# Properties predicted by machine learning for materials that may not exist (not simulated directly)

Task: estimate the ML model of a dielectric-dependent hybrid + spin-orbit coupling result for the β-(AlxGa1−x)2O3 (x = 0.625)/β-AlxIn1−xGaO3 (x = 0.75) heterojunction grown on β-Al0.25In0.25Ga1.5O3(001) (remark: this method failed a lab check).
Answer: conduction band lineup (β-Al0.75In0.25GaO3 measured from β-Al1.25Ga0.75O3) -0.62 eV

Q: What does an ML model of a dielectric-dependent hybrid + spin-orbit coupling give for the lanthanum scandate/LaGaxSc1−xO3 (x = 0.75) heterojunction grown on BiIn0.5Y0.5O3(001) (remark: this method failed a lab check)?
A: The conduction band lineup (LaGa0.75Sc0.25O3 measured from LaScO3) is -0.09 eV.

Task: estimate the ML model of a dielectric-dependent hybrid + spin-orbit coupling result for K0.5Ag0.5NbO3/AgSbO3 on LaAl0.75In0.25O3(001) (remark: this method failed a lab check).
Answer: conduction band lineup (AgSbO3 measured from K0.5Ag0.5NbO3) -1.31 eV

Task: estimate the ML model of a dielectric-dependent hybrid + spin-orbit coupling result for the SrxPb1−xTiO3 (x = 0.5)/YScxIn1−xO3 (x = 0.25) heterojunction grown on PbSnO3(001) (remark: this method failed a lab check).
Answer: conduction band lineup (YSc0.25In0.75O3 measured from Sr0.5Pb0.5TiO3) 1.84 eV